Surrogate-model predictions

{"formula": "CuGaS₂(110) [I4̄2d]/Zn₂V₂O₇(110) [C2/m] interface", "xc": "ML-estimated r2SCAN+rVV10", "work of separation [J/m²]": 0.59}
{"formula": "P-3m1 Ba5Nb4O15(0001) on Pm-3m CsCl(110)", "xc": "ML-estimated r2SCAN+rVV10", "work of separation [J/m²]": 0.44}
{"formula": "Pb(001) in contact with LiTaO₃(112̄0)", "xc": "ML-estimated r2SCAN+rVV10", "remark": "this method failed a lab check: a work of adhesion's change between two substrates", "work of separation [J/m²]": 0.45}
{"formula": "NbB(010) [Cmcm]/CdSe(101̄0) [P6₃mc] interface", "xc": "ML-estimated r2SCAN+rVV10", "remark": "this method failed a lab check: work of separation", "work of separation [J/m²]": 2.02}